Learned estimates of DFT results:

Compound & Symmetry & Theory & High-frequency relative permittivity \\
\hline
FeSc$_{15}$O$_{24}$ & R$\bar{3}$ & ML-r²SCAN & 4.41 \\
LaFeF$_{5}$ & C2/c & ML-HSE & 2.19 \\
SrGe2O5 & Cmce & ML-HSE & 3.49 \\
ErTaO$_{4}$ & P2/c & ML-r²SCAN & 4.33 \\